Neural-network predictions for materials that may not exist.

With ML-r²SCAN+rVV10 shifted to the HSE06 gap, we obtain for Cs2 I3 K5 O2 (space group I4/mmm) a refractive index at 589 nm of 1.78.